Rough figures, taken from calculations and perturbed at random.

The predicted transition level ε(2+/1-) measured from the VBM for N substituting for O next to Li substituting for Zn in wurtzite ZnO (P6$_3$mc, #186) (remark: the host may rearrange around Li_Zn–N_O(+2)), using approximate PBE0, is about 1.24 eV.
Approximate HSE06 + SOC VBM of the first layer relative to the second layer for a SiSn (Sn fraction 0.03125)/SiGe (Ge fraction 0.5) heterostructure on a (110) Si$_{0.84375}$Ge$_{0.15625}$ substrate: about -0.23 eV.
Applied to W$_2$C(101) grown on ZrGe(001), approximate r²SCAN+rVV10 gives the work of separation as 3.5 J m⁻².
In the case of Sb substituting for N at the In$_{0.25}$Ga$_{0.75}$N/GaN(0001) heterointerface (2.85×10¹⁴ cm⁻²), the ΔE$_{seg}$ (GaN bulk → interface) from approximate r2SCAN is -0.56 eV.
The approximate r2SCAN change in band lineup (In$_{0.25}$Ga$_{0.75}$As minus GaAs) for H_i at the In$_{0.25}$Ga$_{0.75}$As/GaAs(001) heterointerface (1.56×10¹⁴ cm⁻²) is about -0.01 eV.
The approximate HSE06 value of the metastable transition level ε(1-/2-) measured from the VBM for Sr substituting for Hf next to Sc substituting for Hf in HfO$_2$ (Pca2$_1$, #29) is 1.72 eV.
For N substituting for O next to antisite Ga on the Zn sublattice in InGaZnO$_4$ (P2/m, #10, alloy with ordered site occupancy), approximate HSE06 gives the binding energy E$_b$ for neutral pair from neutral constituents (energy released on pairing) as about 1.65 eV.
What does approximate r²SCAN+rVV10 give for the work of separation of Mg(0001) on C(111) (diamond structure) (remark: this method failed its lab check)? about 1.1 J m⁻².
The approximate r²SCAN with HSE06 band edges functional places the n-type Schottky barrier for PdSn3 on GaSb(001) (remark: this method failed its lab check) at 0.5 eV.
The approximate r²SCAN+rVV10 with HSE06 band edges n-type Schottky barrier for monoclinic MoO$_2$(010) deposited on cubic SrZrO$_3$(100) (remark: this method failed a lab check: a barrier's change between two metals on one substrate) is 2.9 eV.
Note that the approximate HSE06 binding energy E$_b$ for E$_F$ = E$_v$ + E$_g$/2 (energy released on pairing) for Hf substituting for In next to Al substituting for Zn in InGaZnO$_4$ (P2/m, #10, alloy with ordered site occupancy) is about -0.4 eV.
Estimated ΔE$_{seg}$ per defect for the O-segregated Σ11(113) GB of Cu (2× cell, interstitial position 1) (approximate r²SCAN (VASP, on a learned potential's structure, coarse mesh)): about -0.9 eV.
